## RbDyO2(0001) (R-3m) covered by silver(110) (Fm-3m)
ML-r²SCAN+rVV10 results
dipole-induced potential shift at the interface: 2.57 eV

## niobium iron antimonide (110) (F-43m) covered by zinc selenide (110) (F-43m)
ML-r²SCAN+rVV10 results
dipole-induced potential shift at the interface: 0.41 eV

## hafnium oxide (010) (Pbca) covered by Na4OI2(001) (I4/mmm)
ML-r²SCAN+rVV10 results
dipole-induced potential shift at the interface: -1.02 eV

## gallium antimonide (110) (F-43m) covered by AuZn(100) (Pm-3m)
ML-r²SCAN+rVV10 results
dipole-induced potential shift at the interface: 0.02 eV

## silica(101) (P41212) covered by silicon ditelluride (10-10) (P-3m1)
ML-r²SCAN+rVV10 results
dipole-induced potential shift at the interface: -2.24 eV

## yttrium nitride (100) (Fm-3m) covered by zinc hexafluorostannate (11-20) (R-3)
ML-r²SCAN+rVV10 results
dipole-induced potential shift at the interface: 2.42 eV

## Fm-3m Ar(110) on Pbca HfO2(001), fit 3
ML-r²SCAN+rVV10 results
dipole-induced potential shift at the interface: -0.58 eV

## magnesium heptaboride (010) (Imma) covered by YNi2(110) (Fd-3m)
ML-r²SCAN+rVV10 results
dipole-induced potential shift at the interface: 0.18 eV

## La2TiO5(001) (Pnma) covered by strontium fluoride (110) (Fm-3m), coincidence cell 2
ML-r²SCAN+rVV10 results
dipole-induced potential shift at the interface: -0.46 eV

## BaMg2As2(10-11) (P-3m1) covered by AgIn5Se8(001) (P-42m)
ML-r²SCAN+rVV10 results
dipole-induced potential shift at the interface: 0.71 eV

## alumina(01-12) (R-3c) covered by barium sulfide (100) (Fm-3m)
ML-r²SCAN+rVV10 results
dipole-induced potential shift at the interface: -1.15 eV

## germanium dioxide (110) (P42/mnm) covered by copper dialuminide (101) (I4/mcm)
ML-r²SCAN+rVV10 results
dipole-induced potential shift at the interface: -1.15 eV

## Ba3TiS5(001) (I4/mcm) covered by magnesium aluminate (100) (Fd-3m)
ML-r²SCAN+rVV10 results
dipole-induced potential shift at the interface: 1.54 eV

## silver orthosilicate (101) (P42/n) covered by tellurium(10-10) (P3121)
ML-r²SCAN+rVV10 results
dipole-induced potential shift at the interface: -0.59 eV

## potassium bismuth sulfide (10-14) (R-3m) covered by copper(100) (Fm-3m)
ML-r²SCAN+rVV10 results
dipole-induced potential shift at the interface: 1.41 eV

## gallium arsenide (111)B (F-43m) covered by aluminum(100) (Fm-3m)
ML-r²SCAN+rVV10 results
dipole-induced potential shift at the interface: -0.76 eV

## gallium arsenide (110) (F-43m) covered by tantalum diboride (10-12) (P6/mmm)
ML-r²SCAN+rVV10 results
dipole-induced potential shift at the interface: -0.49 eV

## lanthanum indate (110) (Pnma) covered by zinc thiogallate (100) (I-4)
ML-r²SCAN+rVV10 results
dipole-induced potential shift at the interface: 1.24 eV

## I-43d Sc4C3(100) on R-3c Ga2O3(01-12)
ML-r²SCAN+rVV10 results
dipole-induced potential shift at the interface: -1.28 eV

## cadmium sulfide (11-20) (P63mc) covered by barium carbonate (001) (Pnma)
ML-r²SCAN+rVV10 results
dipole-induced potential shift at the interface: -1.86 eV

## I4/mcm CuAl2(110) on Fm-3m PbSe(110), fit 2
ML-r²SCAN+rVV10 results
dipole-induced potential shift at the interface: 0.43 eV

## Fm-3m SrS(100) on P-4m2 HgCdTe2(001) [zincblende (100)]
ML-r²SCAN+rVV10 results
dipole-induced potential shift at the interface: -0.92 eV

## aluminum fluoride (01-12) (R-3c) covered by Zr3GeO8(101) (I-42m)
ML-r²SCAN+rVV10 results
dipole-induced potential shift at the interface: -2.57 eV

## lead sulfide (100) (Fm-3m) covered by strontium metasilicate (10-1) (C2/c)
ML-r²SCAN+rVV10 results
dipole-induced potential shift at the interface: -0.08 eV